Surrogate-model predictions for materials that may not exist (not calculations):

## Al0.25Ga0.75N0.5P0.5/AlAs heterojunction on AlAs0.8125Sb0.1875(001)
ML-HSE06 + SOC results
estimated energy gap of the second layer: 1.9 eV